ML-DFT-r2SCAN predicts that NbP2Se6 (space group P1) has a predicted band gap of 0.36 eV.